SiSb [P63/mmc] was studied in ML-r2SCAN, quasi-harmonic to first order, where its r²SCAN orientation-averaged coefficient of linear thermal expansion at 300 K equals 7 ppm/K.

the NaCl-type MgTe (100) surface was studied in ML-RPBE, where its energy of hydrogen adsorption with the revised Perdew–Burke–Ernzerhof (RPBE) functional equals 1.5 eV.

Within ML-r2SCAN+rVV10, a-SiAlOxNy (Si:Al = 79:21, O:N = 58:42) (remark: a learned potential made the glass) is found to have a mass density of 2.8 g/cm^3.

Hf2TiInN [P4/mmm] was studied in ML-r2SCAN, quasi-harmonic to first order, where its r²SCAN orientation-averaged coefficient of linear thermal expansion at 300 K equals 7 ppm/K.

Within ML-HSE06 with spin-orbit coupling where it matters, over all directions, tetragonal Ga2AlP3 [No. 119] is found to have a conduction-band effective mass of 0.4 m₀.

monoclinic C10H18O5 [No. 5] was studied in ML-r2SCAN meta-GGA, where its valence-band hole effective mass equals 10 m₀.

Within ML-r2SCAN meta-GGA, rhombohedral Ag3SnTe3 [No. 148] is found to have an incompressibility of 36 GPa.

Within ML-r2SCAN+rVV10, 2L-WSe2 (remark: this method failed a lab check) is found to have a work of separation W_sep of 0.35 J m⁻².